Machine-learning estimates, not calculations

crystal & space group & case & functional & remark & result \\
\hline
hafnium oxide & Pca2₁, no. 29 & Ag_Hf–Hf_O center & ML-predicted HSE06 & - & E_b (neutral defects, energy released on pairing) 9.61 eV \\
wurtzite gallium nitride & - & Si_Ga–Crᵢ center & ML-HSE06 & - & E_b (E_F at the CBM, energy released on pairing) 0.25 eV \\
rutile GeO2 & P42/mnm & C on Ge's site next to interstitial F & ML-estimated HSE06 & - & E_b (E_F at the CBM, energy released on pairing) 0.66 eV \\
β-gallium oxide & - & Al_Ga–Mo_Ga center & ML-HSE06 & shallow levels aren't counted & (2+/1+) level relative to the valence band maximum 2.04 eV \\
m-zirconia & - & V_Zr–Feᵢ center & ML-predicted HSE06 & - & E_b (neutral defects, energy released on pairing) 6.13 eV \\
zinc-blende GaP & F-43m & F on P's site next to a vacancy of Ga & ML-predicted HSE06 & - & E_b (neutral defects, energy released on pairing) 3.7 eV \\
bixbyite In2O3 & Ia-3 & Mg on In's site next to S on O's site & ML-HSE06 & - & E_b (Mg_In¹⁻ + S_O⁴⁺ → (Mg_In–S_O)³⁺, energy released on pairing) 2.6 eV \\
calcium fluoride & Fm3̄m, no. 225 & diffusion of interstitial bismuth, fluorite-type, +5 charge state & ML-r2SCAN & - & migration barrier 2.97 eV \\
carbon & Fd3̄m, no. 227 & diffusion of interstitial manganese, diamond-cubic, +2 charge state & estimated HSE06 & - & migration barrier 1.93 eV \\
4H-silicon carbide & - & In_Si–Cᵢ center & ML-HSE06 & - & E_b (In_Si¹⁻ + Cᵢ⁰ → (In_Si–Cᵢ)¹⁻, energy released on pairing) 0.28 eV \\
sphalerite-type cadmium telluride & - & Beᵢ–Cdᵢ center & estimated HSE06 & shallow levels aren't counted & (4+/2+) level relative to the valence band maximum 0.59 eV \\
rhombohedral perovskite lanthanum aluminate & - & Sr_La–Zn_Al center & ML-estimated HSE06 & - & E_b (Sr_La¹⁻ + Zn_Al⁰ → (Sr_La–Zn_Al)¹⁻, energy released on pairing) 0.04 eV \\